Learned estimates of DFT results (not first-principles results):

Q: What does ML-r2SCAN+rVV10 give for titanium nitride (001) deposited on zinc tungstate (010)?
A: The interface distance d_int is 2.1 Å.

Q: What does ML-r2SCAN give for MgRh3Al2 (P4/mmm)?
A: The (ρλ)_max (worst transport axis) is 19 ×10⁻¹⁶ Ω m².

Q: What does ML-r2SCAN give for Y2LaTe (Cmcm)?
A: The cohesive energy of the solid is 4.5 eV/atom.

Task: estimate the ML-r2SCAN result for triclinic AgCu28Co7Y28 (P1).
Answer: cohesive energy Ec including the spin-orbit interaction 4.2 eV/atom

Q: What does ML-r2SCAN give for trigonal Pd5Te2Se2 (P-3)?
A: The LSPR quality factor −ε′/ε″ (λ = 633 nm) is 0.6.

Q: What does ML-r2SCAN give for LaU5Cu4 (P4/mmm)?
A: The average sound velocity is 2.0 km s⁻¹.

Task: estimate the ML-r2SCAN result for tetragonal Ga3Zn4La2Si (P-4m2).
Answer: total solar absorptance of an opaque surface 38 %

Q: What does ML-r2SCAN+rVV10 give for cubic GdKCs2I6 (Fm-3m)?
A: The formation energy with SOC is -1.7 eV/atom.